Machine-learning estimates, not calculations

Calculations on the F(O)–Nb(Hf) center in monoclinic HfO₂ with surrogate HSE06 (remark: shallow levels aren't counted) yield a transition level (0/2-) above Ev of 5.67 eV.

With ML-HSE06, we obtain for O on N's site next to interstitial vanadium (V, which isn't a vacancy) in wurtzite AlN (space group P63mc) (remark: shallow levels aren't counted) a double acceptor level (-/2-) above Ev of 5.6 eV.